Estimates from a network trained on simulations (not calculations)

Q: What does ML-r2SCAN give for the (010) Al3GaN4 surface (space group Pmn21)?
A: The valence band maximum below the vacuum level is 5.89 eV.

Q: What does ML-r2SCAN+rVV10 with HSE06 band edges give for Pnma NiSi(001) on C2/c BiO2(11-1) (remark: this method failed a lab check)?
A: The n-type barrier height is 0.19 eV.

Q: What does ML-r2SCAN+rVV10 give for As2La7S10Sb7Sc4Sr28 (space group I4mm)?
A: The rigidity modulus is 25.4 GPa.

Q: What does ML-HSE06 give for Ba3O9Y4 (space group P-31c)?
A: The formation energy per atom is -3.29 eV per atom.

Task: estimate the ML-r2SCAN+rVV10 with HSE06 band edges result for a Sn vacancy in Ag2Se2SnTe (space group Cmc21) (remark: further charges may be stable).
Answer: trap level E_t − E_v (0/-) 0.42 eV

Task: estimate the ML-HSE06 with spin–orbit coupling result for ZnSe0.6875Te0.3125/Al0.125Ga0.875As0.8125Sb0.1875 on ZnSe(001) (remark: this method failed a lab check).
Answer: conduction band offset (Al0.125Ga0.875As0.8125Sb0.1875 relative to ZnSe0.6875Te0.3125) -0.10 eV

Task: estimate the ML-r2SCAN result for the SiO2/CaPt interface (remark: a learned potential made the glass; this method failed a lab check).
Answer: Φ_m,eff 3.05 eV

Q: What does ML-r2SCAN with hybrid band edges give for the GaN–LuPO4 interface (remark: a learned potential made the glass; this method failed a lab check)?
A: The conduction band offset (LuPO4 relative to GaN) is 3.55 eV.

Q: What does ML-r2SCAN+U give for NiMnFe4O8 (space group F-43m) (remark: without LO-TO splitting)?
A: The highest-frequency Γ mode without LO–TO splitting is 653 cm⁻¹.

Task: estimate the ML-r2SCAN+rVV10 result for N2S2Te (space group P1).
Answer: formation energy per atom 0.15 eV per atom

Task: estimate the ML-r2SCAN+rVV10 result for Ge0.51Se0.23S0.21Sb0.05 glass (remark: a learned potential made the glass).
Answer: elastic modulus 37.2 GPa

Task: estimate the ML model of a dielectric-dependent hybrid with spin–orbit coupling result for KTaO3/AgNbO3 on Sr0.5Pb0.5Hf0.25Ti0.75O3(001) (remark: this method failed a lab check).
Answer: conduction band offset (AgNbO3 relative to KTaO3) -0.62 eV